{"compound": "K3Nb3O6(NdO3)2", "space_group": "P-62m", "system": "(10-10) surface", "method": "ML-r2SCAN meta-GGA", "occupied surface-state energy relative to the VBM [eV]": 0.62}
{"compound": "CrMg3H7(11-20) surface", "space_group": "P63/mmc, no. 194", "method": "ML-r2SCAN meta-GGA", "occupied surface-state energy relative to the VBM [eV]": 0.206}
{"compound": "BaSb2O6", "space_group": "P-31m", "system": "(10-10) surface", "method": "ML-r2SCAN meta-GGA", "occupied surface-state energy relative to the VBM [eV]": 0.64}
{"compound": "ThSeS(110) surface", "space_group": "P213, no. 198", "method": "ML-r2SCAN meta-GGA", "occupied surface-state energy relative to the VBM [eV]": 0.215}
{"compound": "SbAsSeS2(20-1) surface", "space_group": "P21, no. 4", "method": "ML-r2SCAN meta-GGA", "occupied surface-state energy relative to the VBM [eV]": 0.165}
{"compound": "NaB3O3(OH)4", "space_group": "C2/c", "system": "(11-1) surface", "method": "ML-r2SCAN meta-GGA", "occupied surface-state energy relative to the VBM [eV]": 0.468}
{"compound": "Al2Ba3As4(010) surface", "space_group": "C2/c, no. 15", "method": "ML-r²SCAN+rVV10", "occupied surface-state energy relative to the VBM [eV]": 0.145}
{"compound": "Bi2Ca4S9(101) surface", "space_group": "Pnma, no. 62", "method": "ML-r²SCAN+rVV10", "occupied surface-state energy relative to the VBM [eV]": 0.403}
{"compound": "alpha-ThSiO4(101) surface", "method": "ML-r2SCAN meta-GGA", "occupied surface-state energy relative to the VBM [eV]": 0.366}
{"compound": "SrNb2O16P4(100) surface", "space_group": "P21/c, no. 14", "method": "ML-r²SCAN+U", "occupied surface-state energy relative to the VBM [eV]": 0.56}
{"compound": "LaSbOSe2(001) surface", "space_group": "P4/nmm, no. 129", "method": "ML-r²SCAN+rVV10", "occupied surface-state energy relative to the VBM [eV]": 0.191}
{"compound": "ordered Mg0.5Zn0.5Se(101) surface", "space_group": "I-42d, no. 122", "method": "ML-r²SCAN+rVV10", "occupied surface-state energy relative to the VBM [eV]": 0.86}
{"compound": "Cs2K2Sc6IrO14", "space_group": "C2/m", "system": "(110) surface", "method": "ML-r²SCAN+rVV10", "occupied surface-state energy relative to the VBM [eV]": 0.192}
{"compound": "Na5WS4N", "space_group": "Cmc21", "system": "(100) surface", "method": "ML-r2SCAN meta-GGA", "occupied surface-state energy relative to the VBM [eV]": 0.180}
{"compound": "Rb2IrF6", "space_group": "P-3m1", "system": "(01-11) surface", "method": "ML-r2SCAN meta-GGA", "occupied surface-state energy relative to the VBM [eV]": 0.203}
{"compound": "CaMgAl4O8", "space_group": "P21", "system": "(010) surface", "method": "ML-r2SCAN meta-GGA", "occupied surface-state energy relative to the VBM [eV]": 1.15}